Estimates, from a fitted model

For each compound: ML-estimated bandgap [eV]; ML-estimated formation enthalpy [eV/atom]; ML-estimated average atomic volume [Å³/atom]; ML-estimated Young's modulus E [GPa]
BaBiMo2O9 | 2.99, -2.15, 14.73, 70
Ga0.4In0.6Al4N5 (gallium indium aluminum nitride) | 4.52, -1.35, 11.11, 273
Ca2Sr2B4O10 | 6.26, -3.13, 12.21, 99
CsPb2Cl1.27Br3.73 | 3.84, -1.32, 33.1, 19.2
LiIn0.48Ga0.52Se2 (lithium indium gallium selenide) | 2.81, -1.02, 24.3, 43.5
BrFe4NaO29V8 | 1.78, -2.05, 14.13, 80
KFe2CrSe4 (potassium iron chromium selenide) (I-42m) | 0.65, -0.70, 24.0, 33.7
Mg0.89Ca0.11O (magnesium calcium oxide) | 7.30, -3.11, 9.86, 269
K3BSe3 | 2.88, -1.07, 30.9, 17.9
Cs2Pd0.94Os0.06Cl6 (cesium palladium osmium chloride) | 1.78, -1.42, 29.6, 15.0
ZnSrGeSe4 | 2.45, -1.06, 26.8, 49.1
CaO2 | 5.22, -2.26, 12.15, 138
Cd0.19Hg0.81Se (cadmium mercury selenide) | 0.52, -0.30, 28.3, 40.3
Nb0.05Ta1.95O5 (niobium tantalum oxide) (P2/m) | 4.02, -3.03, 13.03, 197
AgZn2BiSe4 | 1.08, -0.49, 24.6, 49.5
Hg0.88Cd0.12Se (mercury cadmium selenide) | 0.57, -0.28, 28.1, 39.5